Surrogate-model predictions

Task: estimate the surrogate r²SCAN+rVV10 result for hexagonal Mg(101̄0)/trigonal MgCl₂(0001) (remark: this method failed a lab check: work of separation).
Answer: work of separation 0.16 J/m²

Task: estimate the surrogate r²SCAN+rVV10 result for cubic ThN(100)/cubic PtAl(100).
Answer: work of separation 2.41 J/m²

Q: What does surrogate r²SCAN+rVV10 give for tetragonal TaTe₄(100)/hexagonal CaAgAs(101̄0) (remark: this method failed a lab check: work of separation)?
A: The work of separation is 0.88 J/m².

Task: estimate the surrogate r²SCAN+rVV10 result for P63/mmc Ru2B3(10-11) on Pnnm In4Te3(010) (remark: this method failed a lab check: work of separation).
Answer: work of separation 1.29 J/m²

Q: What does surrogate r²SCAN+rVV10 give for tetragonal Nb₄N₅(001)/cubic YSb(100)?
A: The work of separation is 1.25 J/m².

Task: estimate the surrogate r²SCAN+rVV10 result for tetragonal Ca₄Sb₂O(001)/trirutile MgTa₂O₆(100).
Answer: work of separation 0.89 J/m²

Q: What does surrogate r²SCAN+rVV10 give for tetragonal MoO₂(101)/orthorhombic V₂C(010)?
A: The work of separation is 4.3 J/m².

Q: What does surrogate r²SCAN+rVV10 give for CsCl-type TlCl(110)/trigonal Ag₂BaS₂(0001)?
A: The work of separation is 0.6 J/m².

Task: estimate the surrogate r²SCAN+rVV10 result for Ce(001) on top of rock salt-structured KCl(110) (remark: this method failed a lab check: a work of adhesion's change between two substrates).
Answer: work of separation 0.53 J/m²

Q: What does surrogate r²SCAN+rVV10 give for rhombohedral Bi₂Se₃(0001)/orthorhombic Ag₂O₃(110)?
A: The work of separation is 1.34 J/m².

Task: estimate the surrogate r²SCAN+rVV10 result for rock-salt ThP(100)/hexagonal Hf(101̄0).
Answer: work of separation 2.48 J/m²

Task: estimate the surrogate r²SCAN+rVV10 result for β-W(111)/rhombohedral Ba₂NF(0001) (remark: this method failed a lab check: work of separation).
Answer: work of separation 1.59 J/m²